ML-r2SCAN+rVV10 shifted to the HSE06 gap predicts that cubic LaKFr2Br6 (space group Fm-3m) has a predicted absorption onset relative to the band gap of 0.108 eV. ML-r2SCAN shifted to the HSE06 gap predicts that orthorhombic RhGaSe3 (space group Pnma) has a predicted absorption onset relative to the band gap of 0.191 eV. ML-r2SCAN+rVV10 shifted to the HSE06 gap predicts that NdFr3La2Se6 (space group P1) (remark: 4f levels left out) has a predicted absorption onset relative to the band gap of 0.240 eV. ML-r2SCAN+rVV10 shifted to the HSE06 gap predicts that tetragonal TcCsO2F4 (space group P-42_1m) has a predicted absorption onset relative to the band gap of 0.012 eV. ML-r2SCAN+rVV10 shifted to the HSE06 gap gives rhombohedral OsNaBr6 (space group R-3) a predicted absorption onset relative to the band gap of 0.112 eV. ML-r2SCAN shifted to the HSE06 gap predicts that Sr4Si3Ge2O12 (space group P21/c) has a predicted absorption onset relative to the band gap of 0.119 eV. ML-r2SCAN+rVV10 shifted to the HSE06 gap gives triclinic C12H10ClF3O4 (space group P-1) a predicted absorption onset relative to the band gap of 0.041 eV. ML-r2SCAN shifted to the HSE06 gap predicts that monoclinic Mg7P10 (space group P2_1) has a predicted absorption onset relative to the band gap of 0.249 eV. ML-r2SCAN shifted to the HSE06 gap predicts that triclinic RbRhS2O8 (space group P-1) has a predicted absorption onset relative to the band gap of 0.133 eV. ML-r2SCAN shifted to the HSE06 gap gives monoclinic Nb2BaO6 (space group C2/m) a predicted absorption onset relative to the band gap of 0.391 eV. ML-r2SCAN+rVV10 shifted to the HSE06 gap predicts that cubic InBiCa2Te5 (space group P-43m) has a predicted absorption onset relative to the band gap of 0.319 eV. ML-r2SCAN+rVV10 shifted to the HSE06 gap gives monoclinic U2CeRb3Te9Se6 (space group C2/m) a predicted absorption onset relative to the band gap of 0.123 eV. ML-r2SCAN+rVV10 shifted to the HSE06 gap predicts that triclinic C9H14N3O10S3Sm (space group P-1) (remark: 4f levels left out) has a predicted absorption onset relative to the band gap of 0.047 eV. ML-r2SCAN+rVV10 shifted to the HSE06 gap predicts that monoclinic Bi2Cs3AsS6 (space group C2/m) has a predicted absorption onset relative to the band gap of 0.390 eV. ML-r2SCAN shifted to the HSE06 gap gives tetragonal HfNa6O5 (space group I4mm) a predicted absorption onset relative to the band gap of 0.463 eV. ML-r2SCAN+rVV10 shifted to the HSE06 gap gives hexagonal ordered WSe1.5S0.5 (space group P-6m2) a predicted absorption onset relative to the band gap of 0.847 eV. ML-r2SCAN+rVV10 shifted to the HSE06 gap predicts that rhombohedral ZrPbCsAt6 (space group R-3m) has a predicted absorption onset relative to the band gap of 0.223 eV. ML-r2SCAN shifted to the HSE06 gap gives triclinic CdPbAg2F8 (space group P1) a predicted absorption onset relative to the band gap of 0.162 eV. ML-r2SCAN shifted to the HSE06 gap predicts that Rb2SiTe3O12 (space group R-3m) has a predicted absorption onset relative to the band gap of 0.849 eV. ML-r2SCAN+rVV10 shifted to the HSE06 gap gives monoclinic Nb3I7Br (space group Cm) a predicted absorption onset relative to the band gap of 0.098 eV. ML-r2SCAN+rVV10 shifted to the HSE06 gap gives MgGaAlOSe3 (space group P1) a predicted absorption onset relative to the band gap of 0.128 eV. ML-r2SCAN shifted to the HSE06 gap gives triclinic NiLa3SiS7 (space group P-1) a predicted absorption onset relative to the band gap of 0.145 eV. ML-r2SCAN+U shifted to the HSE06 gap gives triclinic PaCr2SrO8 (space group P-1) a predicted absorption onset relative to the band gap of 0.080 eV. ML-r2SCAN shifted to the HSE06 gap predicts that monoclinic MoCaO4 (space group C2/m) has a predicted absorption onset relative to the band gap of 0.122 eV. ML-r2SCAN shifted to the HSE06 gap with spin–orbit coupling gives trigonal Zn2PbCs3F9 (space group P-3m1) a predicted absorption onset relative to the band gap of 0.517 eV. ML-r2SCAN shifted to the HSE06 gap predicts that orthorhombic HfLa2O5 (space group Cmcm) has a predicted absorption onset relative to the band gap of 0.476 eV. ML-r2SCAN shifted to the HSE06 gap predicts that tetragonal V5YCs2O15 (space group P4/mbm) has a predicted absorption onset relative to the band gap of 0.110 eV. ML-r2SCAN shifted to the HSE06 gap gives monoclinic TbKSCl2F6 (space group Cc) (remark: 4f levels left out) a predicted absorption onset relative to the band gap of 0.022 eV. ML-r2SCAN+rVV10 shifted to the HSE06 gap gives monoclinic AlTlP2S8 (space group P2) a predicted absorption onset relative to the band gap of 0.231 eV. ML-r2SCAN+rVV10 shifted to the HSE06 gap gives monoclinic CsSiHSe3 (space group C2/m) a predicted absorption onset relative to the band gap of 0.457 eV. ML-r2SCAN shifted to the HSE06 gap gives monoclinic NbScNa4O6 (space group C2) a predicted absorption onset relative to the band gap of 0.125 eV. ML-r2SCAN shifted to the HSE06 gap gives trigonal PdCaSeO6 (space group P312) a predicted absorption onset relative to the band gap of 0.140 eV.